Estimates from a network trained on simulations for materials that may not exist (not first-principles results):

Mg32Pt17 (P-4m2) by ML-r²SCAN -> best-axis ρλ 20.5 ×10⁻¹⁶ Ω m²
Ni4MgBa (F-43m, no. 216) by ML-r²SCAN -> Poisson ratio 0.326
K2Sb3 (Fddd, no. 70) by ML-r²SCAN and r²SCAN+rVV10 -> sub-bandgap reflectance 0.239
MgCoO2 (P63mc, no. 186), temperature: 300 K by ML-r²SCAN+U -> κ_lat (c axis) 36 W m⁻¹ K⁻¹